Machine-learning estimates, not calculations

Ba2NF(10-14)/Ca3Ti2O7(100) junction
functional: estimated r²SCAN+rVV10
work of separation per unit area: 1.27 J/m^2

NdGa2(0001)/MgCl2(0001) junction
functional: estimated r²SCAN+rVV10
remark: this method failed a lab check: work of separation
work of separation per unit area: 0.46 J/m^2

Ru2Si(100)/Ru(0001) junction
functional: estimated r²SCAN+rVV10
work of separation per unit area: 4.74 J/m^2

interface between Ni(111) and V2C(111) (ζ-Fe2N type)
functional: estimated r²SCAN+rVV10
remark: this method has passed no lab check, and failed one on pairs that react
interface separation energy: 3.93 J/m^2

AuSn(10-11)/AuSn4(110) junction
functional: estimated r²SCAN+rVV10
work of separation per unit area: 1.21 J/m^2

P-3m1 Ta2C(01-11) on Fm-3m Cu(100)
functional: estimated r²SCAN+rVV10
work of separation per unit area: 3.46 J/m^2

Ni2In3(0001)/Ir(110) junction
functional: estimated r²SCAN+rVV10
work of separation per unit area: 4.07 J/m^2

I-4 Zr3Te(100) on Pnma Sb2S3(100)
functional: estimated r²SCAN+rVV10
remark: this method failed a lab check: work of separation
work of separation per unit area: 2.63 J/m^2